At the ML-r2SCAN with HSE06's shift level, non-crystalline La-Hf-O (cation ratio La:Hf = 70:30) (remark: a learned potential made the glass; this method failed a lab check) shows an estimated Tauc gap of 5.20 eV.
According to ML-r2SCAN with HSE06's shift, non-crystalline Ge-Se-Ga-As (34 at.% Se, 20 at.% Ga and 9 at.% As, balance Ge) (remark: a learned potential made the glass; this method failed a lab check) has an estimated Tauc gap of 0.77 eV.
According to ML-r2SCAN with HSE06's shift, amorphous Ni66Si20La14 oxide (remark: a learned potential made the glass; this method failed a lab check) has an estimated Tauc gap of 4.52 eV.
According to ML-r2SCAN with HSE06's shift, non-crystalline Si35.2Mg7.2O17.9N39.8 (remark: a learned potential made the glass; this method failed a lab check) has an estimated Tauc gap of 4.87 eV.
According to ML-r2SCAN with HSE06's shift, non-crystalline Sn-Ge-S-Ca (27 at.% Ge, 23 at.% S and 20 at.% Ca, balance Sn) (remark: a learned potential made the glass; this method failed a lab check) has an estimated Tauc gap of 0.83 eV.
At the ML-r2SCAN with HSE06's shift level, non-crystalline Zn-In-Sn-W-O (cation ratio Zn:In:Sn:W = 36:31:22:11) (remark: a learned potential made the glass; this method failed a lab check) shows an estimated Tauc gap of 2.88 eV.
At the ML-r2SCAN with HSE06's shift level, non-crystalline (Si0.81Zr0.19)O2 (remark: a learned potential made the glass; this method failed a lab check) shows an estimated Tauc gap of 6.05 eV.
According to ML-r2SCAN with HSE06's shift, non-crystalline Se-Ag-Sb (27 at.% Ag and 18 at.% Sb, balance Se) (remark: a learned potential made the glass; this method failed a lab check) has an estimated Tauc gap of 1.04 eV.
According to ML-r2SCAN with HSE06's shift, non-crystalline Zr-P-B-O (cation ratio Zr:P:B = 54:33:13) (remark: a learned potential made the glass; this method failed a lab check) has an estimated Tauc gap of 5.48 eV.
At the ML-r2SCAN with HSE06's shift level, non-crystalline Sb-Ge-In (5 at.% Ge and 5 at.% In, balance Sb) (remark: a learned potential made the glass; this method failed a lab check) shows an estimated Tauc gap of 0.36 eV.
At the ML-r2SCAN with HSE06's shift level, non-crystalline Te-Ge-Se (31 at.% Ge and 27 at.% Se, balance Te) (remark: a learned potential made the glass; this method failed a lab check) shows an estimated Tauc gap of 0.78 eV.
At the ML-r2SCAN with HSE06's shift level, non-crystalline Ta-La-Ti-O (cation ratio Ta:La:Ti = 53:36:11) (remark: a learned potential made the glass; this method failed a lab check) shows an estimated Tauc gap of 4.70 eV.
According to ML-r2SCAN with HSE06's shift, non-crystalline Si-Te-Se (39 at.% Te and 18 at.% Se, balance Si) (remark: a learned potential made the glass; this method failed a lab check) has an estimated Tauc gap of 1.46 eV.
At the ML-r2SCAN with HSE06's shift level, non-crystalline Sn-Hf-In-Al-O (cation ratio Sn:Hf:In:Al = 52:34:7:7) (remark: a learned potential made the glass; this method failed a lab check) shows an estimated Tauc gap of 3.30 eV.
At the ML-r2SCAN with HSE06's shift level, non-crystalline SiSe4 (remark: a learned potential made the glass; this method failed a lab check) shows an estimated Tauc gap of 1.80 eV.
According to ML-r2SCAN with HSE06's shift, amorphous C80Y15Al5 oxide (remark: a learned potential made the glass; this method failed a lab check) has an estimated Tauc gap of 6.25 eV.
At the ML-r2SCAN with HSE06's shift level, non-crystalline Sn-Ga-W-O (cation ratio Sn:Ga:W = 66:28:6) (remark: a learned potential made the glass; this method failed a lab check) shows an estimated Tauc gap of 2.78 eV.
According to ML-r2SCAN with HSE06's shift, non-crystalline Ta-Si-B-O (cation ratio Ta:Si:B = 71:16:13) (remark: a learned potential made the glass; this method failed a lab check) has an estimated Tauc gap of 4.83 eV.
At the ML-r2SCAN with HSE06's shift level, amorphous Bi90P5Mg5 oxide (remark: a learned potential made the glass; this method failed a lab check) shows an estimated Tauc gap of 3.09 eV.
According to ML-r2SCAN with HSE06's shift, non-crystalline Si27.6La7B2.2O51.9N11.4 (remark: a learned potential made the glass; this method failed a lab check) has an estimated Tauc gap of 5.54 eV.
According to ML-r2SCAN with HSE06's shift, non-crystalline Si-Ti-Sr-O (cation ratio Si:Ti:Sr = 65:22:13) (remark: a learned potential made the glass; this method failed a lab check) has an estimated Tauc gap of 4.68 eV.
At the ML-r2SCAN with HSE06's shift level, non-crystalline Ge-Se-Sb-Si (28 at.% Se, 26 at.% Sb and 16 at.% Si, balance Ge) (remark: a learned potential made the glass; this method failed a lab check) shows an estimated Tauc gap of 0.56 eV.
According to ML-r2SCAN with HSE06's shift, non-crystalline Al33.9La10.7O32.7N22.7 (remark: a learned potential made the glass; this method failed a lab check) has an estimated Tauc gap of 4.18 eV.
At the ML-r2SCAN with HSE06's shift level, non-crystalline Si-Ga-O (cation ratio Si:Ga = 71:29) (remark: a learned potential made the glass; this method failed a lab check) shows an estimated Tauc gap of 5.12 eV.